These calculated values have been blurred a little, so none is exact

* zinc-blende GaP, Mg$_\text{Ga}$-v$_\text{P}$ associate: approximate HSE06 (remark: v_P can rearrange into a lower defect) pair binding energy (energy released on pairing) for E$_{F}$ at the VBM 1.21 eV
* cubic aluminum arsenide (AlAs) (No. 216), Be diffusing interstitially, zinc-blende, charge state +2: approximate HSE06 ΔE$_{m}$ for 3D migration 0.76 eV
* alpha-Al$_{2}$O$_{3}$, Ge$_\text{Al}$-Hf$_\text{Al}$ associate: approximate HSE06 (remark: some electrons of Ge_Al–Hf_Al(-4) may be the host's own; Ge_Al–Hf_Al(-4) may not be converged; the host may rearrange around Ge_Al–Hf_Al(-4); some electrons of Ge_Al(-3) may be the host's own; some electrons of Hf_Al(-2) may be the host's own) pair binding energy (energy released on pairing) for E$_{F}$ at the CBM 0.97 eV
* SiC (P63mc), Bi migration by the vacancy mechanism, 4H, on Si's site, paired with a vacancy of Si, charge -2, unpaired electrons: 1: approximate r2SCAN migration barrier in the (0 0 1) plane 2.92 eV
* diamond cubic Si (No. 227), C$_\text{Si}$-N$_\text{Si}$ associate: approximate HSE06 transition level ε(0/-1) measured down from the CBM 0.23 eV
* β-Ga$_{2}$O$_{3}$, Li$_\text{Ga}$-Zn$_\text{Ga}$ associate: approximate HSE06 transition level ε(-1/-2) measured from the VBM 1.95 eV
* zircon-type HfSiO$_{4}$, La$_\text{Hf}$-N$_\text{O}$ associate: approximate HSE06 pair binding energy (energy released on pairing) for La$_\text{Hf}^{-1}$ + N$_\text{O}^{+1}$ -> (La$_\text{Hf}$-N$_\text{O}$)$^{0}$ 0.77 eV
* BN (P63/mmc), W migration by the interstitial mechanism, hexagonal, charge +2, unpaired electrons: 2: approximate r2SCAN migration barrier in the (0 0 1) plane 2.32 eV